Al<sub>0.25</sub>Ga<sub>0.75</sub>N–In<sub>0.375</sub>Al<sub>0.625</sub>N heterointerface, pseudomorphic on GaN(0001) | ML-HSE06 with spin–orbit coupling (remark: this method failed a lab check) | ΔE<sub>v</sub> (Al<sub>0.25</sub>Ga<sub>0.75</sub>N relative to In<sub>0.375</sub>Al<sub>0.625</sub>N): -0.25 eV
In<sub>0.875</sub>Al<sub>0.125</sub>P–AlSb heterointerface, pseudomorphic on InP(001) | ML-HSE06 with spin–orbit coupling (remark: this method failed a lab check) | ΔE<sub>v</sub> (In<sub>0.875</sub>Al<sub>0.125</sub>P relative to AlSb): -0.94 eV
AlAs<sub>0.4375</sub>P<sub>0.5625</sub>–InP heterointerface, pseudomorphic on Al<sub>0.5</sub>Ga<sub>0.5</sub>P(110) | ML-HSE06 with spin–orbit coupling (remark: this method failed a lab check) | ΔE<sub>v</sub> (AlAs<sub>0.4375</sub>P<sub>0.5625</sub> relative to InP): -0.67 eV
Al0.8125Ga0.1875Sb/Zn0.1875Cd0.3125Mg0.5Se on GaSb(001) | ML-HSE06 with spin–orbit coupling (remark: this method failed a lab check) | ΔE<sub>v</sub> (Al<sub>0.8125</sub>Ga<sub>0.1875</sub>Sb relative to Zn<sub>0.1875</sub>Cd<sub>0.3125</sub>Mg<sub>0.5</sub>Se): 1.60 eV